Estimates for ideal, clean interfaces

{"formula": "Pnma Sr2Ge(010) on P63/mmc BaAgSb(0001)", "xc": "ML-estimated r2SCAN+rVV10", "work of separation [J/m²]": 0.77}
{"formula": "RbTmS₂(0001)/hexagonal silicon nitride (0001) interface", "xc": "ML-estimated r2SCAN+rVV10", "work of separation [J/m²]": 0.74}
{"formula": "titanium disilicide (010) (Cmcm)/Nb₃S₄(101̄0) interface", "xc": "ML-estimated r2SCAN+rVV10", "work of separation [J/m²]": 2}
{"formula": "sodium(110)/BaCu₂S₂(001) interface", "xc": "ML-estimated r2SCAN+rVV10", "remark": "this method failed a lab check: work of separation", "work of separation [J/m²]": 1.16}
{"formula": "Pm-3m YPd3(111) on Pm-3m LaB6(111)", "xc": "ML-estimated r2SCAN+rVV10", "work of separation [J/m²]": 3.28}
{"formula": "Pnma TiB(101) on P-3m1 SrMg2As2(0001)", "xc": "ML-estimated r2SCAN+rVV10", "remark": "this method failed a lab check: work of separation", "work of separation [J/m²]": 2.05}
{"formula": "BaMoO₃(111)/Ba₅Ta₄O₁₅(0001) interface", "xc": "ML-estimated r2SCAN+rVV10", "remark": "this method failed a lab check: work of separation", "work of separation [J/m²]": 2.77}
{"formula": "niobium carbide (100)/indium phosphide (110) interface", "xc": "ML-estimated r2SCAN+rVV10", "remark": "this method failed a lab check: work of separation", "work of separation [J/m²]": 0.83}
{"formula": "P4/mbm Hf3Si2(100) on Cmcm Fe3Al2Si4(010)", "xc": "ML-estimated r2SCAN+rVV10", "work of separation [J/m²]": 3.81}
{"formula": "Fd-3m YPt2(110) on P4/mmm NbRu(101)", "xc": "ML-estimated r2SCAN+rVV10", "work of separation [J/m²]": 3.64}
{"formula": "tungsten diphosphide (010)/tetragonal yttrium disilicide (101) interface", "xc": "ML-estimated r2SCAN+rVV10", "work of separation [J/m²]": 2.12}
{"formula": "platinum silicide (101)/divanadium carbide (010) interface", "xc": "ML-estimated r2SCAN+rVV10", "work of separation [J/m²]": 3.81}